Approximate values from a learned model for materials that may not exist:

Formula  Space group  Theory  Surface formation energy [J m-2]
trigonal InCaSi(10-11) surface  No. 156  ML-DFT-r2SCAN  0.6